Machine-learning estimates, not calculations

Compound	Functional	Remark	Work of separation [J/m²]
F-43m LiAlSi(100)/I-42m Cu2CdSiTe4(001) interface	surrogate r²SCAN+rVV10	-	1.56
CuZn(110) on BaO-ended BaZrO3(001) (cubic perovskite structure)	surrogate r²SCAN+rVV10	this method failed a lab check: a work of adhesion's change between two substrates	0.81
Pnma TlF3(101) on I4/mcm Ba3SiO5(001)	surrogate r²SCAN+rVV10	-	1.83
P6/mmm LaCu2(10-11)/Fm-3m magnesium sulfide (100) interface	surrogate r²SCAN+rVV10	this method failed a lab check: work of separation	0.89
Fm-3m tantalum nitride (100)/Pm-3m TiRu(100) interface	surrogate r²SCAN+rVV10	-	4.95
C2/m titanium monoxide (20-1)/P6/mmm LaGa2(10-11) interface	surrogate r²SCAN+rVV10	-	1.51
P-42_1m barium tritelluride (100)/Cmc2_1 dicesium trisulfide (110) interface	surrogate r²SCAN+rVV10	-	0.42
V-terminated vanadium diboride (0001)/titanium nitride (001) interface	surrogate r²SCAN+rVV10	this method has passed no lab check, and failed one on pairs that react	3.18
Im-3m molybdenum(110)/Pa-3 ruthenium ditelluride (100) interface	surrogate r²SCAN+rVV10	this method failed a lab check: work of separation	2.54
I4/mmm TaNi2(112) on Pm-3m FeRh(100)	surrogate r²SCAN+rVV10	-	4.13
P4/mmm CoPt(001) on Pna21 MgSiN2(100)	surrogate r²SCAN+rVV10	this method failed a lab check: work of separation	2.65
Pm-3m BaNbO3(110) on Pm-3m UO3(100)	surrogate r²SCAN+rVV10	this method failed a lab check: work of separation	2.38
Im-3m potassium(110)/P-6m2 niobium nitride (10-12) interface	surrogate r²SCAN+rVV10	-	1.34
Fm-3m potassium sulfide (110)/I4_1/a barium molybdate (101) interface	surrogate r²SCAN+rVV10	-	0.74
P4/mmm NbRu(101)/P6_3/mcm pentatitanium trisilicide (10-10) interface	surrogate r²SCAN+rVV10	-	4.62
P-42_1m barium trisulfide (100)/Fm-3m potassium chloride (110) interface	surrogate r²SCAN+rVV10	-	0.29
Sc-terminated scandium diboride (0001)/tantalum(110) interface	surrogate r²SCAN+rVV10	this method has passed no lab check, and failed one on pairs that react	3.59
I4/m digallium pentatelluride (100)/P-3m1 SrMg2As2(10-11) interface	surrogate r²SCAN+rVV10	-	0.38
P63/mmc Ti(0001) on Pm-3n Nb3Pt(100)	surrogate r²SCAN+rVV10	-	4.8
Fm-3m Co2MnSi(111)/P-3m1 dititanium oxide (0001) interface	surrogate r²SCAN+rVV10	-	4.88
brookite-type titanium dioxide (001)/cobalt(0001) interface	surrogate r²SCAN+rVV10	this method failed a lab check: a work of adhesion's change between two substrates	1.56
WSi-terminated pentatungsten trisilicide (110)/thallium(0001) interface	surrogate r²SCAN+rVV10	this method has passed no lab check, and failed one on pairs that react	1.93
Fm-3m lithium fluoride (100)/I4_1/amd thorium tetrachloride (101) interface	surrogate r²SCAN+rVV10	-	0.26
P6/mmm LaCu2(0001)/P6_3/mmc SrCuAs(10-12) interface	surrogate r²SCAN+rVV10	this method failed a lab check: work of separation	1.74